Surrogate-model predictions

Q: What does ML-predicted HSE06 give for Ti migration by the interstitial mechanism in ZnO in P63mc (wurtzite, charge +3)?
A: The energy barrier for diffusion (excluding formation) is 1.32 eV.

Q: What does ML-HSE06 give for Na in an interstitial position adjacent to vanadium in an interstitial position in Si-I (remark: shallow levels aren't counted)?
A: The transition level above valence band (+1/0) is 0.92 eV.